## amorphous Al55Si45 oxynitride with 25% N
ML-r2SCAN+rVV10 results
remark: a learned potential made the glass
tensile modulus: 148 GPa

## amorphous Zn33In8Se59
ML-r2SCAN+rVV10 results
remark: a learned potential made the glass
tensile modulus: 34.9 GPa

## amorphous Bi13As46Te41
ML-r2SCAN+rVV10 results
remark: a learned potential made the glass
tensile modulus: 22.3 GPa

## amorphous B58Si26La16 oxide
ML-r2SCAN+rVV10 results
remark: a learned potential made the glass
tensile modulus: 50.6 GPa

## amorphous Si77P17Zr6 oxide
ML-r2SCAN+rVV10 results
remark: a learned potential made the glass
tensile modulus: 63 GPa

## amorphous Ca70Ga14B16
ML-r2SCAN results
remark: a learned potential made the glass; the modulus is about 15% above a fully relaxed glass's
tensile modulus: 23.0 GPa

## amorphous 37.9Al2O3·34.5Na2O·27.6SiO2
ML-r2SCAN+rVV10 results
remark: a learned potential made the glass
tensile modulus: 71 GPa

## amorphous Zr59Nb41
ML-r2SCAN results
remark: a learned potential made the glass; the modulus is about 15% above a fully relaxed glass's
tensile modulus: 69 GPa

## amorphous Zn41Sc13C46 (1.547 g/cm3)
ML-r2SCAN+rVV10 results
remark: a learned potential made the glass
tensile modulus: 73 GPa

## amorphous Ga20As13Sb21Se46
ML-r2SCAN+rVV10 results
remark: a learned potential made the glass
tensile modulus: 28.2 GPa

## amorphous 62.6La2O3·37.4ZrO2
ML-r2SCAN+rVV10 results
remark: a learned potential made the glass
tensile modulus: 88 GPa

## amorphous 82HfO2·15SiO2·3ZrO2
ML-r2SCAN+rVV10 results
remark: a learned potential made the glass
tensile modulus: 136 GPa

## amorphous Fe78Si6P8C8
ML-r2SCAN results
remark: a learned potential made the glass; the modulus is about 15% above a fully relaxed glass's
tensile modulus: 155 GPa

## amorphous Ru67Sr33
ML-r2SCAN results
remark: a learned potential made the glass; the modulus is about 15% above a fully relaxed glass's
tensile modulus: 47.0 GPa

## amorphous Al66Sr15Hf9Mg10 oxide
ML-r2SCAN+rVV10 results
remark: a learned potential made the glass
tensile modulus: 118 GPa

## amorphous 94HfO2·6SiO2
ML-r2SCAN+rVV10 results
remark: a learned potential made the glass
tensile modulus: 147 GPa

## amorphous B28Te66Se6
ML-r2SCAN+rVV10 results
remark: a learned potential made the glass
tensile modulus: 22.1 GPa

## amorphous Co74Al5Nb4B17
ML-r2SCAN results
remark: a learned potential made the glass; the modulus is about 15% above a fully relaxed glass's
tensile modulus: 174 GPa

## amorphous Hf48Mg30Zr22 oxide
ML-r2SCAN+rVV10 results
remark: a learned potential made the glass
tensile modulus: 142 GPa

## amorphous 66.4In2O3·27.6SnO2·6Ga2O3
ML-r2SCAN+rVV10 results
remark: a learned potential made the glass
tensile modulus: 112 GPa

## amorphous Ga0.82Si0.13Hf0.05O1.216N0.249
ML-r2SCAN+rVV10 results
remark: a learned potential made the glass
tensile modulus: 119 GPa

## amorphous 50.8Nb2O5·15.8Al2O3·25TiO2·8.3SiO2
ML-r2SCAN+rVV10 results
remark: a learned potential made the glass
tensile modulus: 82 GPa

## amorphous Ge5Si32S63
ML-r2SCAN+rVV10 results
remark: a learned potential made the glass
tensile modulus: 14.2 GPa

## amorphous 79.8MgO·9.3Ga2O3·10.9HfO2
ML-r2SCAN+rVV10 results
remark: a learned potential made the glass
tensile modulus: 128 GPa